| crystal | symmetry | theory | efficiency of an ideal solar cell 0.5 μm thick by direct absorption [%] |
|---|---|---|---|
| Rb3LiPu2Se6 | C2/m | ML-r²SCAN+rVV10 shifted to the HSE06 gap | 26.9 |
| CaNiOsO6 | P312 | ML-r²SCAN+U shifted to the HSE06 gap | 26.1 |
| MnGe₂S₃ | Pnma | ML-r²SCAN+rVV10 shifted to the HSE06 gap | 20.6 |
| Zn2GaF7 | P42/mmc | ML-r²SCAN shifted to the HSE06 gap | 0.0 |
| Rb2KYBr6 | P21/c | ML-r²SCAN shifted to the HSE06 gap+SOC | 0.0 |
| rubidium tin chloride (RbSnCl₃) | Pnma | ML-r²SCAN shifted to the HSE06 gap | 0.6 |
| Mg₂SSe | I-42d | ML-r²SCAN+rVV10 shifted to the HSE06 gap | 0.0 |
| C₁₀H₂₄AlNO | P-1 | ML-r²SCAN+rVV10 shifted to the HSE06 gap | 0.0 |
| praseodymium yttrium telluride (PrY₃Te₆) | P2₁/m | ML-r²SCAN shifted to the HSE06 gap | 16.0 |
| yttrium bismuth gallium sulfide (Y₂BiGaS₆) | P2₁/m | ML-r²SCAN+rVV10 shifted to the HSE06 gap | 5.2 |
| Ca4CoS5 | I-42m | ML-r²SCAN shifted to the HSE06 gap | 1.1 |
| Ca₂GaSbO₆ | R3 | ML-r²SCAN shifted to the HSE06 gap | 0.0 |
| Ba₉In₄B₂N₁₂ | P-1 | ML-r²SCAN shifted to the HSE06 gap | 16.3 |
| yttrium bismuth oxide (Y₄Bi₂O₉) | P1 | ML-r²SCAN shifted to the HSE06 gap | 0.3 |
| C₆H₁₄Zr₃N₂O₆ | P2₁2₁2 | ML-r²SCAN+rVV10 shifted to the HSE06 gap | 0.1 |
| Lu₃Mn₂Ga₄BO₁₄ | R32 | ML-r²SCAN shifted to the HSE06 gap | 0.3 |
| calcium gold selenide (CaAu₂Se₂) | I4₁/amd | ML-r²SCAN+rVV10 shifted to the HSE06 gap | 17.5 |
| La₃AsN₂ | R-3m | ML-r²SCAN shifted to the HSE06 gap+SOC | 10.8 |
| C₂₂H₁₈N₄O₄ | C2/m | ML-r²SCAN+rVV10 shifted to the HSE06 gap | 4.1 |
| CsInHP3O10 | C2 | ML-r²SCAN shifted to the HSE06 gap | 0.0 |
| MgZnSi₂As₄P₆ | P1 | ML-r²SCAN shifted to the HSE06 gap | 18.6 |
| Ga₄GeS₇ | P-3m1 | ML-r²SCAN+rVV10 shifted to the HSE06 gap | 4.7 |
| zinc cobalt chloride (ZnCoCl₄) | C222₁ | ML-r²SCAN+U+rVV10 shifted to the HSE06 gap | 0.0 |
| Sc3InS6 | Cmc21 | ML-r²SCAN+rVV10 shifted to the HSE06 gap | 5.4 |